Values estimated by a neural network for materials that may not exist.

tetragonal SnO2(100) covered by rock-salt MgO(100) by ML-r²SCAN+rVV10 with HSE06 band edges → VBO (MgO − SnO2) 0.63 eV